# Approximate values from a learned model for materials that may not exist (not first-principles results)

Calculations on PaCaRb2Se4 in P2/m with ML-r2SCAN+rVV10 yield a hole mass of 15.3 m_e.
With ML-r2SCAN+U+rVV10, we obtain for LaI<sub>2</sub>Cl in #12 a hole mass of 1.69 m_e.
With ML-r2SCAN+rVV10, we obtain for CsTc<sub>3</sub>Se<sub>4</sub>F<sub>2</sub> in #14 a hole mass of 2.37 m_e.
Calculations on Hg<sub>2</sub>ZnGeTe<sub>4</sub> in #33 with ML-r2SCAN+rVV10 yield a hole mass of 0.50 m_e.